Approximate values from a learned model for known or invented materials:

We ran ML-r2SCAN on Si<sub>0.91</sub>Zr<sub>0.06</sub>Bi<sub>0.03</sub>O<sub>1.985</sub> glass (remark: a learned potential made the glass) and found that its low-frequency dielectric constant is 4.4.

When Ta<sub>0.7</sub>Ti<sub>0.19</sub>Al<sub>0.06</sub>Hf<sub>0.05</sub>O<sub>2.32</sub> glass is calculated with ML-r2SCAN (remark: a learned potential made the glass), the low-frequency dielectric constant is 19.

When Te<sub>0.49</sub>Si<sub>0.31</sub>Zn<sub>0.14</sub>Hf<sub>0.06</sub>O<sub>1.86</sub> glass is calculated with ML-r2SCAN (remark: a learned potential made the glass), the low-frequency dielectric constant is 12.

When Li<sub>0.74</sub>Sr<sub>0.26</sub>O<sub>0.63</sub> glass is calculated with ML-r2SCAN (remark: a learned potential made the glass), the low-frequency dielectric constant is 11.

When In<sub>0.53</sub>Zn<sub>0.38</sub>Hf<sub>0.07</sub>Sn<sub>0.02</sub>O<sub>1.355</sub> glass is calculated with ML-r2SCAN (remark: a learned potential made the glass), the low-frequency dielectric constant is 16.

When Ti<sub>0.66</sub>Y<sub>0.34</sub>O<sub>1.83</sub> glass is calculated with ML-r2SCAN (remark: a learned potential made the glass), the low-frequency dielectric constant is 26.

We ran ML-r2SCAN on HfAlPO<sub>x</sub>N<sub>y</sub> glass (Hf:Al:P = 63:31:6, O:N = 87:13) (remark: a learned potential made the glass) and found that its low-frequency dielectric constant is 16.

When B<sub>27</sub>Sn<sub>73</sub> glass (2.778 g/cm3) is calculated with ML-r2SCAN (remark: a learned potential made the glass), the low-frequency dielectric constant is 24.